Neither calculated nor measured, every value below is a machine-learned model's estimate of what the named method would find. Some random noise has been added.

With ML-estimated HSE, the E_b (energy cost of separating the pair) for neutral pair from neutral constituents for the (Li_Ge–F_i) defect complex in diamond-cubic Ge (Fd-3m, cubic) is 1.9 eV.
For Ag(001) bonded to TaSi2(11-21) with 1.3e15 atoms/cm² of sulfur in between (remark: not checked against measurements), ML-estimated r²SCAN gives the interfacial work of separation as about 0.7 J m⁻².
With exchange and correlation described by ML-estimated r²SCAN, the segregation energy (final minus initial energy as the dopant leaves the semiconductor interior for the best interface site) for interstitial gold sitting between the Y3Si5 (AlB2 type with ordered vacancies) film and the Ge(110) surface (remark: an idealized interface) is about -3.4 eV.
System: a vacant site bordered by two Be and two Sn in substitutional positions in diamond-cubic Ge (remark: all defects neutral); functional: ML-estimated HSE; overall binding energy: 2.3 eV.
